RhSi/c-BN(001) Schottky contact / ML-r2SCAN with HSE06 band edges (remark: this method failed a lab check) / φ_Bn: 3.2 eV
Li3Ta3As7O21 (I222, orthorhombic) / ML-DFT (r2SCAN) / shear modulus μ: 34 GPa
Mo2CoRh (Pmmm, orthorhombic) / ML-DFT (PBEsol) / resistivity ρ at 300 K: 13 micro-ohm cm
Na2CrO4 (Pnma, orthorhombic) / ML-hybrid DFT (HSE06) / electronic dielectric constant: 2.7
(001)-oriented Hf2IrSi2 surface (Immm, orthorhombic) / ML-DFT (r2SCAN) / surface formation energy: 2.2 J/m2
amorphous Ga11Ge5Se84 / an ML model of a learned potential / ρ: 4.2 g/cm^3
lithium-sulfur glass (45 at.% Li and 55 at.% S) / ML-r2SCAN with HSE06's shift (remark: a learned potential made the glass; this method failed a lab check) / estimated Tauc gap: 2.9 eV
SrSi/ZnO(0001) Schottky contact / ML-DFT (r2SCAN) / γ_int: -2.7 J/m2
Ga13.9Sn12Y11.7O62.4 glass / ML-r2SCAN+rVV10 (remark: a learned potential made the glass) / elastic modulus: 120 GPa
(101)-oriented Mn5Si7 surface (I4mm, tetragonal) / ML-DFT (r2SCAN) / surface formation energy: 1.8 J/m2
Sr8Zr3TiGe4O24 (Pm-3m), (100) surface / ML-DFT (r2SCAN) / surface formation energy: 1.2 J/m2
Mg18Ta4Ni3Sn2 (Immm, orthorhombic) / ML-DFT (r2SCAN) / estimated band gap E_g: 0.0 eV
BaThN2 (I41/amd, tetragonal) / ML-r2SCAN+rVV10 / static relative permittivity: 80
Tl/GaN(0001) Schottky contact / ML-DFT (r2SCAN) / γ_int: 1.6 J/m2
CuP2AsSe2 (I-4m2), (001) surface, from the bulk band edges / ML-DFT (r2SCAN) / ionization potential (IP): 4.8 eV
(017)-oriented Rb2SeO4 surface (Pnma, orthorhombic), from the bulk band edges / ML-hybrid DFT (HSE06) / ionization potential (IP): 7.8 eV
Ba3Ir in contact with a-Al2O3 / ML-DFT (r2SCAN) (remark: a learned potential made the glass) / unrelaxed work of separation: 2.1 J/m2
Zn3Ga4N6 (P-3m1) / ML-DFT (r2SCAN) / estimated band gap E_g: 0.0 eV
NbRuAs (Pnma, orthorhombic) / ML-hybrid DFT (HSE06) / estimated band gap E_g: 0.0 eV
NaTaxNb1−xO3 (x = 0.5)/LaxY1−xScO3 (x = 0.5) heterojunction, strained to KTaO3 (001) / an ML model of a dielectric-dependent hybrid + SOC (remark: this method failed a lab check) / conduction band offset E_c(La0.5Y0.5ScO3) − E_c(NaTa0.5Nb0.5O3): 2.8 eV
(111)-oriented Hf2TcOs surface (Fm-3m, cubic) / ML-DFT (r2SCAN) / work function: 3.8 eV
Y5Co4 (C2/m, monoclinic) / ML-r2SCAN, quasi-harmonic to first order / average linear CTE at room temperature (r2SCAN): 11 ppm/°C
Nb6CuAg2C3 (P-3m1, trigonal) / ML-DFT (PBEsol) / estimated band gap E_g: 0.0 eV
Fe5Cu3 (Cmmm, orthorhombic) / ML-DFT (PBEsol) / resistivity ρ at 300 K: 5 micro-ohm cm